# ML estimates for real and hypothetical materials (not first-principles results)

Q: What does ML-r²SCAN give for CuTlCsSiTe4(11-1) (No. 15)?
A: The surface energy per unit area is 0.12 J m⁻².

Task: estimate the ML-r2SCAN+rVV10 result for Tb2K3Br9(11-20) (No. 167).
Answer: surface energy per unit area 0.18 J m⁻²

Task: estimate the ML-r2SCAN+rVV10 result for InKS5(010) (No. 63).
Answer: surface energy per unit area 0.20 J m⁻²

Q: What does ML-r²SCAN give for AgSe(10-11) (No. 166)?
A: The surface energy per unit area is 0.22 J m⁻².

Task: estimate the ML-r2SCAN+rVV10 result for FeMnAgO4(011) (No. 13).
Answer: surface energy per unit area 1.12 J m⁻²

Task: estimate the ML-r2SCAN+rVV10 result for BiHf3Se3(310) (No. 214).
Answer: surface energy per unit area 0.78 J m⁻²

Task: estimate the ML-r2SCAN+rVV10 result for Cd3Te2S(100) (No. 36).
Answer: surface energy per unit area 0.35 J m⁻²

Q: What does ML-r²SCAN give for Sn4Rh5Ba2(111) (No. 69)?
A: The surface energy per unit area is 0.98 J m⁻².

Task: estimate the ML-r²SCAN result for the (130) surface of Zr3UN6 (Cmc21).
Answer: surface energy per unit area 1.42 J m⁻²

Q: What does ML-r²SCAN give for InBa2Se4(011) (No. 2)?
A: The surface energy per unit area is 0.31 J m⁻².

Q: What does ML-r2SCAN+rVV10 give for YSn8Te8Pb7Se8(100) (No. 12)?
A: The surface energy per unit area is 0.33 J m⁻².

Q: What does ML-r²SCAN give for Al12IrSc4(100) (No. 229)?
A: The surface energy per unit area is 1.50 J m⁻².